# ML estimates for real and hypothetical materials (not simulated directly)

BPH in No. 164, Si at the P position by ML-r²SCAN+rVV10, against HSE06's band edges => defect's deepest level, from the nearer band edge 0.86 eV
CuPd3Co4 in No. 6 by ML-r2SCAN => resistivity times mean free path 10.9 ×10⁻¹⁶ Ω m²
Sr5Mg4Sn8As6Au2 in No. 10 by ML-r2SCAN => absorption of a small sphere in water (700 to 1350 nm) 4.35 μm²/μm³
FeLaSe3 in No. 185 by ML-r²SCANh => density 5.65 g/cm³